Estimated by a model fitted to DFT

ML-estimated r2SCAN+rVV10 predicts that Bi$_2$Te$_2$S (0001) on top of FeSe$_2$ (010) has a work of separation of 0.33 J/m².